Estimates for ideal, clean interfaces

Q: What does ML-r²SCAN+rVV10 give for Co2B(110) on NbSi2(0001)?
A: The interface separation energy is 4.7 J/m2.